arsenic in Fd-3m / ML-r2SCAN / phonon contribution to the Helmholtz free energy (T = 50 K) 29.3 meV atom⁻¹
KCuFe2Cl8 in P-3 / ML-r2SCAN+U+rVV10 / phonon contribution to the Helmholtz free energy (T = 50 K) 29.3 meV atom⁻¹
C3H8NO6PZn in P21/c / ML-r2SCAN / phonon contribution to the Helmholtz free energy (T = 50 K) 194.3 meV atom⁻¹
Hg2GeS4 in I-42m / ML-r2SCAN / phonon contribution to the Helmholtz free energy (T = 50 K) 32.4 meV atom⁻¹
SrGa2P2 in P63/mmc / ML-r2SCAN / phonon contribution to the Helmholtz free energy (T = 50 K) 36.0 meV atom⁻¹
MnInMoF6 in C2 / ML-r2SCAN+U / phonon contribution to the Helmholtz free energy (T = 50 K) 40.7 meV atom⁻¹
LuAcO3 in Pnma / ML-r2SCAN / phonon contribution to the Helmholtz free energy (T = 50 K) 48.8 meV atom⁻¹
NaTlSe2 in R-3m / ML-r2SCAN+rVV10 / phonon contribution to the Helmholtz free energy (T = 50 K) 18.3 meV atom⁻¹
Zr10Al2Si2Sb2N in P63/mmc / ML-r2SCAN / phonon contribution to the Helmholtz free energy (T = 50 K) 37.3 meV atom⁻¹
Ca3Mn2HfO9 in P63/mmc / ML-r2SCAN+U / phonon contribution to the Helmholtz free energy (T = 50 K) 65.6 meV atom⁻¹
Ba2GaNbO6 in P-3m1 / ML-r2SCAN / phonon contribution to the Helmholtz free energy (T = 50 K) 56.9 meV atom⁻¹
CeThO4 in R-3m / ML-r2SCAN / phonon contribution to the Helmholtz free energy (T = 50 K) 55.7 meV atom⁻¹